Machine-learning estimates, not calculations

crystal  symmetry  case  theory  remark  result
zinc-blende GaAs  -  one Sr atom in place of a host Ga atom with the Si_As substitutional defect as its nearest neighbour  ML-predicted HSE06  -  binding energy with the Fermi level at the valence band's top 0.72 eV
diamond-cubic Ge  Fd-3m  substitutional Au on the Ge sublattice next to Ba on the Ge site  ML-HSE06  shallow levels aren't counted  position of the 0/-1 level above the VBM 0.35 eV
wurtzite ZnO  -  substitutional Cl on the O sublattice next to a Zn interstitial  surrogate HSE06  -  binding energy at E_F = mid-gap -1.07 eV
hexagonal La2O3  -  Zr_int, q = +4  surrogate r2SCAN  -  energy barrier for diffusion (excluding formation) 1.83 eV
anatase TiO2  -  F on O's site next to Hf on Ti's site  ML-estimated HSE06  -  binding energy, neutral complex from neutral partners -0.1 eV
α-Al2O3  R-3c  C_O-Se_O complex  ML-predicted HSE06  shallow levels aren't counted  position of the +2/0 level above the VBM 3.1 eV
fluorite-type NiSi2  -  Se on the Ni site paired with a Ni vacancy  ML-predicted r2SCAN  -  long-range migration barrier 2.9 eV
alpha-quartz SiO2  P3221  complex of Mg substituting for Si and an extra, interstitial N atom  ML-estimated HSE06  -  complex binding energy for total charge +2 2.7 eV
zinc-blende SiGe  -  Al on Si's site next to Sc on Ge's site, an ordered alloy  ML-HSE06  -  charge-neutral pair binding energy 0.11 eV
4H-SiC  P63mc  first-neighbour pair formed by a single P atom replacing C and Ag on the C sublattice  ML-estimated HSE06  shallow levels aren't counted  transition level below conduction band (+1/0) 2.05 eV
beta-Si3N4  -  interstitial Li atom paired with Ca at a site normally held by Si at nearest-neighbour distance  ML-predicted HSE06  -  binding energy of the -3 complex -0.27 eV
tetragonal SrTiO3  -  one Cu atom in place of a host Sr atom and the Sc-on-Ti substitution side by side  ML-HSE06  shallow levels aren't counted  transition level above valence band (+1/0) 0.43 eV
wurtzite GaN  P63mc  C_Ga-Li_i pair  ML-estimated HSE06  shallow levels aren't counted  transition level above valence band (+1/0) 2.9 eV
SnO  -  Si in interstitial configuration carrying total charge 0, tetragonal  surrogate r2SCAN  -  diffusion barrier 0.81 eV
zinc-blende CdTe  F-43m  W_Cd-W_Cd pair  estimated HSE06  shallow levels aren't counted  depth of the +2/+1 level below the CBM 0.69 eV
zinc-blende InP  F-43m  F on P's site next to interstitial Ni  estimated HSE06  -  binding energy when E_F lies at mid-gap 0.43 eV
diamond cubic Si  Fd-3m  extra Cl atom between lattice sites immediately neighbouring the Ge_Si substitutional defect  surrogate HSE06  -  binding energy of the pair in charge state +1 -0.05 eV
monoclinic HfO2  P21/c  Ta on Hf's site next to interstitial vanadium (V, which isn't a vacancy)  surrogate HSE  -  pairing energy for Ta_Hf• + vanadium_i•• ⇌ (Ta_Hf–vanadium_i)••• (positive means attraction) -0.37 eV
InGaZnO4  -  interstitial Te atoms with charge +2, ordered crystalline  surrogate r2SCAN  -  migration barrier 1.12 eV
rock-salt MgO  -  nearest-neighbor pair of an extra, interstitial C atom and a Mg_O substitution  ML-predicted HSE06  shallow levels aren't counted  position of the -1/-2 level above the VBM 5.4 eV
c-BN  -  interstitial Cl atom as a nearest neighbour of an interstitial Cr atom  ML-HSE06  shallow levels aren't counted  CBM-referenced depth of ε(0/-1) 0.69 eV
C  Fd-3m  C interstitial beside substitutional Si on the C sublattice  estimated HSE06  -  binding energy of the neutral pair 1.21 eV
Si2N2O  Cmc21  H interstitial directly beside substitutional Ta on the Si site  ML-predicted HSE06  shallow levels aren't counted  transition level above valence band (-1/-2) 5.77 eV
hafnon, HfSiO4  -  Mg on Si's site next to Mn on Hf's site  surrogate HSE06  -  complex binding energy, Mg_Si(0) + Mn_Hf(0) → Mg_Si–Mn_Hf(0) 1.26 eV